Surrogate-model predictions

monoclinic hafnium(IV) oxide, nearest-neighbor K_{i}–Mn_{Hf} pair by ML-predicted HSE06 hybrid DFT => binding energy (positive if they attract) (Mn_Hf(-1) + K_i(+1) → Mn_Hf–K_i(0)) 0.86 eV